ML estimates for real and hypothetical materials (not first-principles results).

- monoclinic MnTi₂Se₄ in C2/m, monoclinic, neutral V(Se) defect, selenium chemical potential at its upper limit: ML-r²SCAN energy of formation 3.46 eV
- triclinic K₃RbHg₈F₂₀ in P-1, triclinic: ML-r²SCAN effective hole mass 6.2 mₑ